Estimates, from a fitted model

Columns: ML-estimated enthalpy of formation ΔH_f [eV/atom]; ML-estimated atomic volume Ω [Å³]
LaPu10Si7: -0.65 23.0
ThIn5: -0.31 26.0
AgCl7K2PuSc: -2.1 27.1